Machine-learning estimates, not calculations

[ML-estimated HSE06] ZB GaAs, tellurium at an arsenic site next to zirconium replacing a gallium atom: binding energy for all-neutral constituents = -0.04 eV
[surrogate HSE06] wurtzite AlN (P63mc), nearest-neighbour pair of one Mn atom in an interstitial position and C at a site normally held by Al: binding energy (attraction positive) for C_Al(+1) + Mn_i(+1) → C_Al–Mn_i(+2) = 1.59 eV
[surrogate HSE06] monoclinic HfO2, Fe on Hf's site next to Sc on Hf's site: binding energy of the complex formed via Fe_Hf(-2) + Sc_Hf(-1) → Fe_Hf–Sc_Hf(-3) = -0.36 eV
[estimated HSE06] molybdenite (MoS2) (P63/mmc), Ag on Mo's site next to interstitial N: pair binding energy for a Fermi level at mid-gap = 1.18 eV
[estimated HSE06] cubic BN, Nb at a B site next to an O_N substitution: complex binding energy for total charge -1 = 3.6 eV
[ML-HSE06] cubic BAs, bromine on the arsenic site paired with a Be_i interstitial: binding energy associated with Br_As(0) + Be_i(0) → Br_As–Be_i(0) = 0.43 eV
[ML-HSE06] wurtzite BeO, N_O-Si_Be complex: binding energy with pair and constituents neutral = 4.9 eV
[ML-estimated HSE06] HfZrO4 (Pc), Ba_Zr-Fe_Hf complex, an ordered alloy: binding energy (positive if they attract) (Fermi level at the host's own trapped hole's level) = 0.51 eV
[ML-predicted HSE06] β-Si3N4, Ca on Si's site next to Zr on Si's site: charge-neutral pair binding energy = 0.56 eV
[ML-predicted HSE06] 4H-SiC, first-neighbour pair formed by one Pt atom in place of a host Si atom and a single Sr atom replacing Si: association energy for Pt_Si(0) + Sr_Si(-1) → Pt_Si–Sr_Si(-1) = 0.76 eV
[ML-predicted HSE06] InGaZnO4 (P2/m), Mg on Ga's site next to W on Zn's site, an ordered alloy: binding energy of the neutral pair = 3 eV
[ML-predicted HSE06] bixbyite In2O3, S on the O site paired with Zn replacing an In atom: neutral-state association energy = 1.49 eV
[surrogate HSE06] wurtzite GaN, complex of S on the N site and interstitial O: binding energy with pair and constituents neutral = 0.73 eV
[surrogate HSE06] zinc-blende AlAs, Cu_i interstitial beside selenium at an arsenic site: binding energy for all-neutral constituents = 1.01 eV
[estimated HSE06] zinc-blende InP (F-43m), Y on the In sublattice in the first coordination shell of Se on the P sublattice: defect-pair binding energy for Se_P(+1) + Y_In(0) → Se_P–Y_In(+1) = 0.08 eV
[estimated HSE06] 2H-WSe2 (P63/mmc), substitutional Mg on the W site paired with the V_W defect at nearest-neighbour distance: energy gain upon Mg_W(-2) + v_W(-1) → Mg_W–v_W(-3) = 0.71 eV
[ML-estimated HSE06] anatase TiO2, 1NN complex of Li at a site normally held by Ti with a single Y atom replacing Ti: pair binding energy at total charge -2 = 0.32 eV
[ML-HSE06] CuAu-I ordered InGaAs2, Re_Ga substitution paired with Te replacing an As atom, an ordered alloy: binding energy of the +2 complex = -0.21 eV
[ML-predicted HSE06] monoclinic ZrO2, As_O-Sr_Zr complex: neutral binding energy = 3.63 eV
[surrogate HSE06] diamond-cubic Ge, As on Ge's site next to interstitial Cu: fixed-charge binding energy (q = +2) = -0.3 eV
[ML-HSE06] bixbyite Sc2O3, S at a site normally held by O directly beside one Lu atom in place of a host Sc atom: binding energy (positive if they attract) (Lu_Sc(0) + S_O(+4) → Lu_Sc–S_O(+4)) = 0.08 eV
[ML-estimated HSE06] alpha-quartz SiO2 (P3221), Mg on Si's site next to Se on O's site: pair binding energy at total charge -1 = 2.27 eV
[estimated HSE06] fluorite CaF2, Br on F's site next to a vacancy of F: neutral complex dissociation energy = 0.81 eV
[ML-HSE06] c-Si, interstitial Mn atom and the Mg_Si substitutional defect side by side: binding energy for E_F pinned at the conduction band's bottom = 1.35 eV